At the ML-r2SCAN+rVV10 with HSE06 band edges level, the Ag(001)/LiNbO3(11−20) interface shows an n-type Schottky barrier height of 0.7 eV.

According to ML-r2SCAN+rVV10 with HSE06 band edges, the Hf(0001)/anatase-structured TiO2(001) interface has an n-type Schottky barrier height of 0.0 eV.